Properties predicted by machine learning for possibly hypothetical materials (not calculations).

NaSbO3/SrHf0.25Ge0.75O3 heterojunction on SrTiO3(001)
functional: an ML model of a dielectric-dependent hybrid + SOC
remark: this method failed a lab check
electron barrier from the first layer into the second: 2.2 eV

LiMgGeOsO6 (#34)
functional: ML-r²SCAN
mean electron effective mass: 3 m_e

polar orthorhombic ZrO2(110)/Ba2CaWO6(110) junction
functional: ML-r²SCAN+rVV10 with HSE06 band edges
valence offset (film less substrate): -0.1 eV

Ta3Be3Al4Zn3N13 (#4)
functional: ML-r²SCAN
electronic permittivity by r2SCAN: 5.4